Properties predicted by machine learning for known or invented materials (not simulated directly)

Calculations on AgCuZrSe3 (space group P21/m) (at 300 K) with ML-r2SCAN yield a median phonon MFP for thermal transport of 9.8 nm.
With ML-r2SCAN, we obtain for Ge3Sn7O20 (space group Cmmm, orthorhombic) (evaluated at temperature T = 300 K) a median phonon MFP for thermal transport of 76 nm.